Machine-learning estimates, not calculations

estimated r2SCAN+rVV10 run on P4/nmm TaMoN(001) on P-3m1 SrMg2N2(0001) (remark: this method failed a lab check: work of separation) finished: work of separation = 1.56 J/m²
estimated r2SCAN+rVV10 run on orthorhombic Sr2PdO3(001) grown on TiSi2-type RuAl2(001) finished: work of separation = 0.95 J/m²
estimated r2SCAN+rVV10 run on P6/mmm TaB2(0001) on P-3m1 SrMg2As2(10-11) (remark: this method failed a lab check: work of separation) finished: work of separation = 1.61 J/m²
estimated r2SCAN+rVV10 run on tetragonal CoSn2(101) grown on tetragonal Zr2Ni(101) finished: work of separation = 3.37 J/m²
estimated r2SCAN+rVV10 run on hexagonal Mg(0001) grown on orthorhombic TiGe2(010) finished: work of separation = 1.45 J/m²
estimated r2SCAN+rVV10 run on tetragonal YSi2(001) grown on tetragonal BaO2(001) (remark: this method failed a lab check: work of separation) finished: work of separation = 5.28 J/m²
estimated r2SCAN+rVV10 run on hexagonal Ta2GaC(0001) grown on cubic SrF2(111) (remark: this method failed a lab check: work of separation) finished: work of separation = 0.61 J/m²
estimated r2SCAN+rVV10 run on rhombohedral Pd20Te7(11-20) grown on bcc W(111) finished: work of separation = 3.97 J/m²
estimated r2SCAN+rVV10 run on cubic GeTe(100) grown on trigonal Hf2N2S(0001) finished: work of separation = 0.69 J/m²
estimated r2SCAN+rVV10 run on rhombohedral Pd20Te7(11-20) grown on C15 NdPt2(100) finished: work of separation = 2.82 J/m²
estimated r2SCAN+rVV10 run on R-3m SrSn2As2(0001) on P-3m1 MgO2H2(0001) (remark: this method failed a lab check: work of separation) finished: work of separation = 0.23 J/m²
estimated r2SCAN+rVV10 run on cubic DyH2(110) grown on monoclinic AlGa3N4(010) [wurtzite (11-20)] (remark: this method failed a lab check: work of separation) finished: work of separation = 1.73 J/m²
estimated r2SCAN+rVV10 run on bcc Cs(110) grown on cubic GeTe(110) (remark: this method failed a lab check: work of separation) finished: work of separation = 0.74 J/m²
estimated r2SCAN+rVV10 run on Os(0001) on CdF2(110) (fluorite structure) (remark: this method failed a lab check: a work of adhesion's change between two substrates) finished: work of separation = 1.28 J/m²
estimated r2SCAN+rVV10 run on cubic LiBr(110) grown on cubic Cu3VS4(110) finished: work of separation = 0.67 J/m²
estimated r2SCAN+rVV10 run on cubic ScPd3(110) grown on monoclinic TiO(201) finished: work of separation = 3.06 J/m²
estimated r2SCAN+rVV10 run on delafossite PtCoO2(0001) grown on hexagonal TaSi2(0001) finished: work of separation = 6.44 J/m²
estimated r2SCAN+rVV10 run on Pm-3m Na3OCl(110) on C2/c BiVO4(11-1) finished: work of separation = 1.21 J/m²
estimated r2SCAN+rVV10 run on monoclinic TaTe2(20-1) grown on hexagonal Re(0001) finished: work of separation = 1.6 J/m²
estimated r2SCAN+rVV10 run on Ti(0001) on Mo2C(111) (ζ-Fe2N structure) (remark: this method has passed no lab check, and failed one on pairs that react) finished: work of separation = 4.9 J/m²
estimated r2SCAN+rVV10 run on monoclinic MoO2(10-1) grown on hexagonal Ru7B3(10-10) finished: work of separation = 2.32 J/m²
estimated r2SCAN+rVV10 run on Pm-3m LaPd3(110) on Pm-3n Nb3Pt(110) finished: work of separation = 4.12 J/m²
estimated r2SCAN+rVV10 run on I4/mcm BaTe2(101) on F-43m ZnSe(110) finished: work of separation = 0.51 J/m²
estimated r2SCAN+rVV10 run on tetragonal Ta4N5(100) grown on fcc Al(100) finished: work of separation = 1.91 J/m²